Surrogate-model predictions

[surrogate r2SCAN+rVV10] film of MoP(10-11) (P-6m2) on Ba2Nb5O9(001) (P4/mmm): ideal work of separation = 1.91 J m⁻²
[surrogate r2SCAN+rVV10] Zn(0001)–BaO(110) (rock salt type) interface (remark: this method failed a lab check: a work of adhesion's change between two substrates): ideal work of separation = 1.1 J m⁻²
[surrogate r2SCAN+rVV10] P63/mmc Ta2AlC(0001) on P63/mmc Tc(10-11): ideal work of separation = 6.2 J m⁻²
[surrogate r2SCAN+rVV10] film of Pt2Ge(10-10) (P-62m) on Pt2Si(101) (I4/mmm): ideal work of separation = 2.9 J m⁻²
[surrogate r2SCAN+rVV10] film of IrO2(110) (P42/mnm) on FeSi(100) (P213) (remark: this method failed a lab check: work of separation): ideal work of separation = 3.16 J m⁻²
[surrogate r2SCAN+rVV10] film of LaPt2(111) (Fd-3m) on BeO(0001)A (P63mc) (remark: this method failed a lab check: work of separation): ideal work of separation = 2.37 J m⁻²
[surrogate r2SCAN+rVV10] film of Sr2Sn(001) (Pnma) on Si3Ge(210) (P-4m2) [diamond structure (310)]: ideal work of separation = 1.77 J m⁻²
[surrogate r2SCAN+rVV10] film of Hf(0001) (P63/mmc) on InGaO3(0001) (P63/mmc) (remark: this method failed a lab check: work of separation): ideal work of separation = 4.56 J m⁻²
[surrogate r2SCAN+rVV10] film of TaGe2(10-10) (P6222) on WC(10-10) (P-6m2): ideal work of separation = 3.29 J m⁻²
[surrogate r2SCAN+rVV10] film of Pr2O2Te(103) (I4/mmm) on Rh2S3(010) (Pbcn): ideal work of separation = 1.1 J m⁻²
[surrogate r2SCAN+rVV10] film of LaCuOS(001) (P4/nmm) on AgCl(100) (Fm-3m): ideal work of separation = 1.2 J m⁻²
[surrogate r2SCAN+rVV10] film of Cr3Si(111) (Pm-3n) on Ta4AlC3(0001) (P63/mmc): ideal work of separation = 5.52 J m⁻²